Formula, Space group, Functional, Absorption cross section per unit volume of a small sphere in water from 400 to 700 nm [μm²/μm³]
trigonal Ti4Zn5Ga5Pt4, P3c1, ML-r2SCAN meta-GGA, 12
tetragonal Sc3Rh5Ge2, P4/mbm, ML-r2SCAN meta-GGA, 16
hexagonal ZnPtIr, P-62m, ML-r2SCAN meta-GGA, 12
tetragonal Zn4Ge5, I4/mmm, ML-r2SCAN meta-GGA, 7.5